ML estimates for possibly hypothetical materials:

CuAl2-structured W2B(101) with a Ce(001) overlayer by ML-r2SCAN+rVV10 (remark: this method failed a lab check) → work of separation (WoS) 3.90 J/m^2
rock salt-structured TiC(110) with a Sr(111) overlayer by ML-r2SCAN+rVV10 (remark: this method failed a lab check) → work of separation (WoS) 2.51 J/m^2
fluorite-structured CaF2(110) with a Cu(001) overlayer by ML-r2SCAN+rVV10 (remark: this method failed a lab check) → work of separation (WoS) 0.53 J/m^2
Ti-terminated orthorhombic perovskite-structured CaTiO3(010) with a Ru(0001) overlayer by ML-r2SCAN+rVV10 (remark: this method failed a lab check) → work of separation (WoS) 1.87 J/m^2
TaN-terminated TaN(10−11) (tungsten carbide type) with a Mg(0001) overlayer by ML-r2SCAN+rVV10 (remark: this method failed a lab check) → work of separation (WoS) 2.07 J/m^2
ilmenite-structured MgTiO3(0001) with an Ir(111) overlayer by ML-r2SCAN+rVV10 (remark: this method failed a lab check) → work of separation (WoS) 0.83 J/m^2
ζ-Fe2N-structured W2C(111) with a Ta(110) overlayer by ML-r2SCAN+rVV10 (remark: this method failed a lab check) → work of separation (WoS) 4.61 J/m^2
Au(111) on Ni2B(101) (CuAl2 structure) by ML-r2SCAN+rVV10 (remark: this method failed a lab check) → work of separation (WoS) 2.99 J/m^2
aluminium diboride-structured MgB2(10−11) with a W(110) overlayer by ML-r2SCAN+rVV10 (remark: this method failed a lab check) → work of separation (WoS) 3.90 J/m^2
TiO2(001) (anatase type) with a Pd(111) overlayer by ML-r2SCAN+rVV10 (remark: this method failed a lab check) → work of separation (WoS) 1.30 J/m^2
rock salt-structured NbN(001) with a Cr(110) overlayer by ML-r2SCAN+rVV10 (remark: this method failed a lab check) → work of separation (WoS) 2.86 J/m^2
NiAl(110) on LiF(001) (rock salt structure) by ML-r2SCAN+rVV10 (remark: this method failed a lab check) → work of separation (WoS) 0.31 J/m^2
rhombohedral perovskite-structured LaAlO3(10−14) with an AgMg(110) overlayer by ML-r2SCAN+rVV10 (remark: this method failed a lab check) → work of separation (WoS) 1.09 J/m^2
matlockite-structured LaOBr(001) with a TiN(001) overlayer by ML-r2SCAN+rVV10 (remark: this method failed a lab check) → work of separation (WoS) 0.32 J/m^2
TiN(001) on KCl(110) (rock salt structure) by ML-r2SCAN+rVV10 (remark: this method failed a lab check) → work of separation (WoS) 0.36 J/m^2
scheelite-structured LiYF4(112) with a Re(0001) overlayer by ML-r2SCAN+rVV10 (remark: this method failed a lab check) → work of separation (WoS) 0.60 J/m^2